Rough figures, taken from calculations and perturbed at random

Calculations on the nearest-neighbour configuration of the O monovacancy and the Zr_Y substitutional defect in cubic Y2O3 [Ia-3] with approximate HSE06 yield a binding energy (positive if they attract) (Zr_Y(-1) + v_O(-1) → Zr_Y–v_O(-2)) of 0.26 eV.

With approximate HSE06, we obtain for the Li-on-Ga substitution as a nearest neighbour of a single Li atom replacing Ga in wurtzite GaN a complex binding energy, Li_Ga(-2) + Li_Ga(-1) → Li_Ga–Li_Ga(-3) of -0.34 eV.

Calculations on the Hf_Zr-O_i pair in monoclinic ZrO2 [P21/c] with approximate HSE06 yield a binding energy evaluated at the conduction band's bottom of 0 eV.

With approximate HSE06, we obtain for a complex of beryllium on the indium site and an O_P substitution in zinc-blende InP a complex binding energy for total charge +2 of 0.73 eV.

Calculations on a missing S atom beside Cl on the S site in bulk 2H-MoS2 with approximate HSE06 yield a binding energy (positive if they attract) (Cl_S(0) + v_S(-1) → Cl_S–v_S(-1)) of 0.75 eV.

Calculations on a single Cr interstitial in the first coordination shell of Sn at a site normally held by Si in silicon with approximate HSE06 yield a binding energy (positive if they attract) (Sn_Si(0) + Cr_i(+1) → Sn_Si–Cr_i(+1)) of 0.14 eV.

Calculations on a nearest-neighbor pair of tantalum replacing a hafnium atom and magnesium replacing a hafnium atom in HfZrO4 [Pc] (an ordered alloy) with approximate HSE06 yield a binding energy associated with Mg_Hf(-2) + Ta_Hf(0) → Mg_Hf–Ta_Hf(-2) of 0.08 eV.

With approximate HSE06, we obtain for the Si vacancy in the first coordination shell of Zr occupying one Si site in quartz (SiO2) [P3221] (remark: Zr_Si–v_Si(-4) can rearrange into a lower defect; Zr_Si–v_Si(-4) has rearranged away from the named sites; Zr_Si–v_Si(-4) may not be converged; Zr_Si–v_Si can rearrange into a lower defect; v_Si(-4) may not be converged) a charge-conserving binding energy for Zr_Si(0) + v_Si(-4) → Zr_Si–v_Si(-4) of 1.37 eV.

Calculations on a complex of substitutional Al on the Si sublattice and the C vacancy in 3C-SiC with approximate HSE06 yield a fixed-charge binding energy (q = +1) of 1.68 eV.

Calculations on the first-neighbour pair formed by interstitial Li and the Zn_Ga substitutional defect in beta-Ga2O3 [C2/m] with approximate HSE06 yield a charge-conserving binding energy for Zn_Ga(+1) + Li_i(+1) → Zn_Ga–Li_i(+2) of -0.13 eV.

With approximate HSE06, we obtain for a Si atom occupying an Al site beside a C_N substitution in wurtzite AlN a binding energy (positive if they attract) (C_N(+1) + Si_Al(+1) → C_N–Si_Al(+2)) of -0.08 eV.

Calculations on a single C atom replacing N in the first coordination shell of Ti occupying one Si site in β-Si3N4 with approximate HSE06 yield a binding energy (positive if they attract) (C_N(-1) + Ti_Si(0) → C_N–Ti_Si(-1)) of 0.11 eV.